At the ML-r2SCAN level, the Pt–Ge exchange defect in Pt$_{13}$Ge$_3$ (Pm$\bar{3}$m, #221) (charge: 0) shows a site-exchange energy for two neighboring atoms of 0.76 eV.
According to ML-r2SCAN, quasi-harmonic to first order, NaYOs$_2$ (Pnma, #62) has an α$_V$/3 at 300 K (r2SCAN) of 12.0 ppm/°C.
According to ML-HSE06, amorphous Ge35Sb8Si57 (remark: a learned potential made the glass) has an estimated E$_{gap}$ (excl. tail states) of 1.80 eV.
According to ML-HSE06 on a learned potential's paths, Sr vacancy (Vac$_{\mathrm{Sr}}$) diffusion in strontium peroxide (I4/mmm, #139) (ion charge: 2, path: the easiest) has a migration barrier of 1.17 eV.
According to ML-r2SCAN+rVV10 with HSE06 band edges, orthorhombic NiGe (001) on top of SiC (110) [F$\bar{4}$3m] (remark: this method failed a lab check) has an n-type Schottky barrier height of 0.69 eV.
At the ML-HSE06 level, Tl$_3$Y$_3$NpS$_8$ (R$\bar{3}$m, #166) shows an estimated band gap E$_g$ of 2.06 eV.
At the ML-HSE06 level, (NO)(SO$_3$F) (R3m, #160) shows a high-frequency dielectric constant ε$_∞$ of 2.47.
At the ML-HSE06 with spin-orbit coupling where it matters, over all directions level, Sr3PbSeO3 (Pm-3m) (carriers: electrons) shows an electron effective mass m* of 0.267 m0.
At the ML-r2SCAN level, the (001) surface of RbYCrF6 (P21/c) shows an ionization energy of 3.08 eV.
At the ML-HSE06 + SOC level, In$_{0.4375}$Al$_{0.5625}$As$_{0.75}$P$_{0.25}$/Al$_{0.3125}$Ga$_{0.6875}$As$_{0.5625}$Sb$_{0.4375}$ on a (001) GaAs substrate (remark: this method failed a lab check) shows a conduction band discontinuity ΔE$_c$ (positive if higher in Al$_{0.3125}$Ga$_{0.6875}$As$_{0.5625}$Sb$_{0.4375}$) of 0.11 eV.
At the ML-r2SCAN+rVV10 level, a (11$\bar{2}$)-oriented surface of NiSb$_2$O$_4$ (P2$_1$/c, #14) shows a surface energy of 0.51 J m-2.
At the ML-r2SCAN+rVV10 level, a (0001)-oriented surface of CrZr$_3$Se$_8$ (R$\bar{3}$m, #166) shows a surface energy of 0.15 J m-2.
According to ML-r2SCAN+rVV10 with HSE06 band edges, polar orthorhombic hafnia-structured HfO$_2$ (210) covered by Pd (001) has an n-type Schottky barrier height of 3.30 eV.
At the ML-r2SCAN level, MgCdSi2P4 (I-4) shows a static ε$_r$ of 11.0.
According to ML-r2SCAN, the (102) surface of LaRhCrS (P4/nmm) has an E$_{vac}$ − E$_F$ of 3.28 eV.
According to ML-HSE06 + SOC, ZnS$_{0.1875}$Te$_{0.8125}$/Cd$_{0.75}$Mg$_{0.25}$Te on a (110) CdTe substrate (remark: this method failed a lab check) has a valence band discontinuity ΔE$_v$ (positive if higher in ZnS$_{0.1875}$Te$_{0.8125}$) of 0.32 eV.